Estimates for ideal, clean interfaces

{"formula": "I41/amd MoB(001) on R-3m Bi2Te2Se(0001)", "xc": "estimated r²SCAN+rVV10", "remark": "this method failed a lab check: work of separation", "work of separation [J/m²]": 0.77}
{"formula": "RuB2(100) (Pmmn) deposited on NbAu2(10-10) (P6/mmm)", "xc": "estimated r²SCAN+rVV10", "work of separation [J/m²]": 5.22}
{"formula": "Mo2GaC(10-12) (P63/mmc) deposited on Ti2AlN(10-10) (P63/mmc)", "xc": "estimated r²SCAN+rVV10", "work of separation [J/m²]": 3.36}
{"formula": "ZrN(100) (Fm-3m) deposited on TiH2(101) (I4/mmm)", "xc": "estimated r²SCAN+rVV10", "work of separation [J/m²]": 1.62}
{"formula": "ThO2(110) (Fm-3m) deposited on GeSe(001) (Pnma)", "xc": "estimated r²SCAN+rVV10", "work of separation [J/m²]": 0.85}
{"formula": "Al(100) (Fm-3m) deposited on Na2PtO2(010) (Immm)", "xc": "estimated r²SCAN+rVV10", "remark": "this method failed a lab check: work of separation", "work of separation [J/m²]": 1.05}
{"formula": "TaNi3(010) (Pmmn) deposited on LiZn(110) (Fd-3m)", "xc": "estimated r²SCAN+rVV10", "work of separation [J/m²]": 3.23}
{"formula": "Pm-3m LiTl(111) on Ibam SiSe2(010)", "xc": "estimated r²SCAN+rVV10", "remark": "this method failed a lab check: work of separation", "work of separation [J/m²]": 0.51}
{"formula": "NbTe4(100) (P4/mcc) deposited on Ta4N5(001) (I4/m)", "xc": "estimated r²SCAN+rVV10", "work of separation [J/m²]": 1.14}
{"formula": "ScSb(100) (Fm-3m) deposited on PdCoO2(01-12) (R-3m)", "xc": "estimated r²SCAN+rVV10", "work of separation [J/m²]": 2.05}
{"formula": "ThP(100) (Fm-3m) deposited on Cu2O(110) (Pn-3m)", "xc": "estimated r²SCAN+rVV10", "remark": "this method failed a lab check: work of separation", "work of separation [J/m²]": 2.13}
{"formula": "MgCl2(0001) (P-3m1) deposited on AuI(001) (P42/ncm)", "xc": "estimated r²SCAN+rVV10", "work of separation [J/m²]": 0.17}
{"formula": "Sr3SnO(100) (Pm-3m) deposited on HfSi2(010) (Cmcm)", "xc": "estimated r²SCAN+rVV10", "work of separation [J/m²]": 2.23}
{"formula": "TbTe(100) (Fm-3m) deposited on Zn(0001) (P63/mmc)", "xc": "estimated r²SCAN+rVV10", "work of separation [J/m²]": 0.96}
{"formula": "InGaAs2(112) (P-4m2) [zincblende (110)] deposited on ZnGa2O4(110) (Fd-3m)", "xc": "estimated r²SCAN+rVV10", "work of separation [J/m²]": 1.17}
{"formula": "LaRu2(111) (Fd-3m) deposited on InSb(100) (F-43m)", "xc": "estimated r²SCAN+rVV10", "remark": "this method failed a lab check: work of separation", "work of separation [J/m²]": 2.42}
{"formula": "LaZn5(0001) (P6/mmm) deposited on HgCdTe2(001) (P-4m2) [zincblende (100)]", "xc": "estimated r²SCAN+rVV10", "remark": "this method failed a lab check: work of separation", "work of separation [J/m²]": 1.12}
{"formula": "Ir4Si5(001) (P21/m) deposited on CdAs2(100) (I4122)", "xc": "estimated r²SCAN+rVV10", "remark": "this method failed a lab check: work of separation", "work of separation [J/m²]": 1.55}
{"formula": "MnPd(001) (P4/mmm) deposited on PdP2O6(010) (Pmna)", "xc": "estimated r²SCAN+rVV10", "remark": "this method failed a lab check: work of separation", "work of separation [J/m²]": 1.39}
{"formula": "Hf2Ge(112) (I4/mcm) deposited on Co2MnSi(111) (Fm-3m)", "xc": "estimated r²SCAN+rVV10", "work of separation [J/m²]": 4.18}
{"formula": "Ni(111) deposited on KBr(001)", "xc": "estimated r²SCAN+rVV10", "remark": "this method failed a lab check: a work of adhesion's change between two substrates", "work of separation [J/m²]": 0.47}
{"formula": "MoP(10-10) (P-6m2) deposited on VIr3(110) (Pm-3m)", "xc": "estimated r²SCAN+rVV10", "work of separation [J/m²]": 4.16}
{"formula": "Pb(111) (Fm-3m) deposited on BaBiO3(111) (C2/m)", "xc": "estimated r²SCAN+rVV10", "remark": "this method failed a lab check: work of separation", "work of separation [J/m²]": 1.18}
{"formula": "AuSn(0001) (P63/mmc) deposited on AlB2(10-11) (P6/mmm)", "xc": "estimated r²SCAN+rVV10", "work of separation [J/m²]": 1.97}
{"formula": "Pnnm CrB4(001) on P63/mmc Ti2GaC(0001)", "xc": "estimated r²SCAN+rVV10", "work of separation [J/m²]": 5.25}
{"formula": "NbB(010) (Cmcm) deposited on MoP(0001) (P-6m2)", "xc": "estimated r²SCAN+rVV10", "work of separation [J/m²]": 5.09}
{"formula": "CoB(110) (Pnma) deposited on NbPd3(101) (I4/mmm)", "xc": "estimated r²SCAN+rVV10", "work of separation [J/m²]": 5.11}
{"formula": "Mo2B(001) (I4/mcm) deposited on TmMg(100) (Pm-3m)", "xc": "estimated r²SCAN+rVV10", "work of separation [J/m²]": 4.29}
{"formula": "ZrRu(100) (Pm-3m) deposited on IrGe4(0001) (P3121)", "xc": "estimated r²SCAN+rVV10", "work of separation [J/m²]": 4.27}
{"formula": "Pd3Te2(010) (Cmcm) deposited on PdAs2(110) (Pa-3)", "xc": "estimated r²SCAN+rVV10", "work of separation [J/m²]": 1.56}
{"formula": "Zr(0001) (P63/mmc) deposited on ScGe(001) (Cmcm)", "xc": "estimated r²SCAN+rVV10", "work of separation [J/m²]": 2.73}
{"formula": "ZrNi3(10-11) (P63/mmc) deposited on YbIn(100) (Pm-3m)", "xc": "estimated r²SCAN+rVV10", "work of separation [J/m²]": 3.5}